ML estimates for possibly hypothetical materials

GeSiAs2 in P2/m by ML-r2SCAN => hole effective mass 0.52 m0
Rb2NiV2O4F6·2H2O in P2_1/c by ML-r²SCAN+U => hole effective mass 9.3 m0
Hg3(SeO4)(NbO3)2 in P2_1 by ML-r²SCAN+rVV10 => hole effective mass 4.4 m0
PbIn2Te2S2 in P-1 by ML-r²SCAN+rVV10 => hole effective mass 0.63 m0
Mg2VCrGaFeO8 in P4_1 by ML-r2SCAN => hole effective mass 13.9 m0
BaLaTi2O5N in Pmc2_1 by ML-r²SCAN+rVV10, averaged at 300 K => average hole effective mass 1.68 m0
Cs2PdO3 in P2/m by ML-r2SCAN => hole effective mass 4.9 m0
Al3Cd4GaAg4F24 in P-31c by ML-r2SCAN => hole effective mass 20.0 m0
NaTl2InF4 in P2/m by ML-r²SCAN+rVV10 => hole effective mass 0.63 m0
AgAlSnSe4 in I-4 by ML-r²SCAN+rVV10 => hole effective mass 1.12 m0
Hf(SO3)2 in P2_1/c by ML-r2SCAN => hole effective mass 3.7 m0
Cs3YTm6Ag3P3S9 in P1 by ML-r2SCAN => hole effective mass 0.67 m0